Al1 Br6 Tl3 (100) in Pcca, No. 54 | ML-r2SCAN+rVV10 | ionization energy: 6.50 eV
Ni1 Pd2 Ru4 Zr1 in P4/mmm, No. 123 | ML-HSE06 hybrid DFT | predicted band gap: 0.00 eV